Values estimated by a neural network for real and hypothetical materials (not calculations):

orthorhombic Mn₂Co₃Ni₁₆Sn₂Ir [Amm2, #38] was studied in ML-DFT (r2SCAN), where its optical reflectivity R at 633 nm equals 63.7 %.
Ca2In5Zn4 [Immm] was studied in ML-DFT (r2SCAN), where its optical reflectivity R at 633 nm equals 71.8 %.
Within ML-DFT (r2SCAN), Mo2As3 [C2/m] is found to have an optical reflectivity R at 633 nm of 46.3 %.
Within ML-DFT (r2SCAN), tetragonal Y₃W₂Cl₆ [I4/mmm, #139] is found to have an optical reflectivity R at 633 nm of 28.8 %.
Within ML-DFT (r2SCAN), tetragonal Y₂ScGa [P4/mmm, #123] is found to have an optical reflectivity R at 633 nm of 54.3 %.
monoclinic SrLaIr₃Pb₅ [C2/m, #12] was studied in ML-DFT (r2SCAN), where its optical reflectivity R at 633 nm equals 50.6 %.
PrCuGe3 [P63/mmc] was studied in ML-DFT (r2SCAN), where its optical reflectivity R at 633 nm equals 61.3 %.
Within ML-DFT (r2SCAN), hexagonal TiPd₃Al₂ [P6̄m2, #187] is found to have an optical reflectivity R at 633 nm of 53.0 %.